Predictions of a model fitted to DFT for possibly hypothetical materials.

Compound & Symmetry & Case & Method & Remark & Result \\
\hline
intermetallic Pd$_2$CuCd & P4/mmm & - & ML-r2SCAN & - & bulk modulus B 147 GPa \\
largely disordered OsTl–Al$_2$O$_3$ interface & - & - & ML-r2SCAN & a learned potential made the glass & work of separation with slabs frozen at the interface geometry 0.56 J m⁻² \\
NaTa0.25Sb0.75O3/KNb0.25Sb0.75O3 on K0.5Ag0.5TaO3(001) & - & - & an ML model of a dielectric-dependent hybrid+SOC & this method failed a lab check & CBO (KNb$_{0.25}$Sb$_{0.75}$O$_3$ − NaTa$_{0.25}$Sb$_{0.75}$O$_3$) -0.60 eV \\
Nb(110) on LiTaO3(11−20) (lithium niobate structure) & - & - & ML-r²SCAN+rVV10 with HSE06 band edges & - & φ$_{Bn}$ 1.04 eV \\
aluminum hafnium sulfide AlHf$_3$S$_6$ & I4$_1$/amd & - & ML-LDA & - & estimated electronic band gap 0.00 eV \\
cadmium zinc nitride CdZnN$_4$ & Cmc2$_1$ & - & ML-r2SCAN & - & estimated electronic band gap 1.75 eV \\
Zn$_{0.8}$La$_{0.2}$O$_{1.1}$/GaN interface & - & - & ML-r²SCAN with hybrid band edges & a learned potential made the glass; this method failed a lab check & CBO (Zn$_{0.8}$La$_{0.2}$O$_{1.1}$ − GaN) -0.15 eV \\
intermetallic V$_2$Pd$_7$Rh$_4$Au & Pmmn & - & ML-r2SCAN & - & plasma frequency 3.41 eV \\
Mo(110) on PbWO4(101) (scheelite structure) & - & - & ML-r²SCAN+rVV10 with HSE06 band edges & - & φ$_{Bn}$ 1.41 eV \\
2L-Zn$_2$Al$_2$Se$_5$ & - & - & ML-r²SCAN+rVV10 & this method failed a lab check & work of separation W$_{sep}$ 0.304 J m⁻² \\
Pd4Tl3 & C2/c & (010) surface & ML-RPBE & - & surface formation energy 0.52 J m⁻² \\
barium tin bromide Ba$_9$Sn$_5$Br$_{16}$ & Pm & - & ML-r2SCAN & - & shear modulus μ 9.5 GPa \\